All results below come from a machine-learned surrogate that estimates what the named method would give; none is a calculation or measurement. Some random noise has been added.

The total binding energy (fully separated minus clustered, neutral charge states throughout) obtained with ML-predicted HSE06 for the C2AsV complex in diamond cubic elemental silicon (Fd3̄m) is 2.6 eV.
For the interstitial trapping energy (energy before capture minus energy after, neutral charge states throughout) for the Nb interstitial bound to a dopant-vacancy complex of composition B3V in germanium, the ML-predicted HSE06 value is 4.67 eV.
As for the Na(110)-on-N-ended ε-TaN-type TaN(11-21) interface carrying 6.7 S atoms per square nanometre (remark: this method has passed no lab check, and failed one on pairs that react), the relaxed film-substrate work of separation with ML-predicted r2SCAN+rVV10 comes out at about 0.3 J/m^2.
The ML-predicted r²SCAN result for the dopant segregation energy (best interface site relative to the semiconductor interior, negative if the interface is preferred) of an extra Na atom between lattice sites at the NbC (rock salt)/Si(001) interface (remark: an idealized interface) is -0.95 eV.
As for B on W's site next to interstitial Pd in 2H-WS2 (P63/mmc), the binding energy of the complex (neutral defects, positive if bound) with ML-predicted HSE06 comes out at 2.0 eV.
Here the total binding energy (neutral cluster relative to all its separate neutral parts, positive if bound) for a vacancy decorated with one N and two Mg on adjacent substitutional sites in diamond cubic Si is given by ML-predicted HSE06 as 5.83 eV.
When the Mn_i defect at the interface that Ge(001) forms with Lu5Si3 (remark: an idealized interface) is treated with ML-predicted r²SCAN, the best-site segregation energy is -3.3 eV.
Question: For Na on Ge's site next to interstitial vanadium in diamond-cubic Ge (Fd-3m), what is the E_bind (positive = bound) for neutral pair from neutral constituents in ML-predicted HSE06? Answer: about 2.6 eV.
The ML-predicted HSE06 data give the pair binding energy for N occupying one Se site directly beside Sb on the Se sublattice in ML MoSe2 (remark: all defects neutral) as 1.1 eV.
Method: ML-predicted HSE06; property: Eb (energy released on pairing) for neutral defects; structure: the vanadium interstitial adjacent to a niobium dopant on a silicon site in alpha-quartz SiO2; value: 1.4 eV.
The entry for the chlorine-niobium pair (Cl_N–Nb_i) in wurtzite aluminum nitride records the ML-predicted HSE06 binding energy Eb (> 0 is attractive) for neutral defects as 0.1 eV.
This section concerns a film of Nb(110) on V2C(111) with 0.92 ML of Zr at the interface (remark: this method has passed no lab check, and failed one on pairs that react), whose relaxed interfacial work of separation in ML-predicted r2SCAN+rVV10 is 3.54 J/m^2.
In ML-predicted r²SCAN, the segregation energy associated with one vanadium atom in an interstitial position at the junction of TiSi and Ge(111) (remark: an idealized interface) is -2.37 eV.
ML-predicted r²SCAN puts the segregation energy (final minus initial energy as the dopant leaves the semiconductor interior for the best interface site) for Ta at an interstitial site sitting between the ScNi film and the Si(001) surface (remark: an idealized interface) at -2.0 eV.
Estimated relaxed adhesion energy (work per area to split the interface, minimized over which surface keeps the impurity) for Ni(111) on baddeleyite-type HfO2(001) with 10.1 B atoms per square nanometre between them (remark: this method failed a lab check: a work of adhesion's change between two substrates) (ML-predicted r2SCAN+rVV10): about 2.24 J/m^2.
Applied to the In2V cluster in α-germanium with an extra Nb atom between lattice sites attached, ML-predicted HSE06 gives the capture energy (drop in energy on adding one neutral interstitial to the neutral cluster) as about 2.31 eV.
